| Crystal | Symmetry | Theory | Result |
|---|---|---|---|
| monoclinic Ag2 O20 Pt2 Sn1 Ta2 Te4 | P2_1 | ML-r2SCAN and r2SCAN+rVV10 | ion-clamped dielectric constant 5.24 |
| monoclinic Ag1 Cs1 S3 Te1 | P2_1/c | ML-DFT (r2SCAN) | clamped-ion permittivity ε∞ computed with the r2SCAN functional 5.25 |